Task: estimate the ML model of the study of adsorption in HSE06 (starting from r²SCAN+rVV10's structures) result for the (112) surface of Li6Ag5Cd (C2/m).
Answer: HSE06 adsorption energy of O -0.77 eV

Task: estimate the ML-r²SCAN result for a (1112)-oriented surface of CoIr₂Zn₉ (I4/mmm).
Answer: nitrogen adsorption energy calculated with the r²SCAN functional 0.38 eV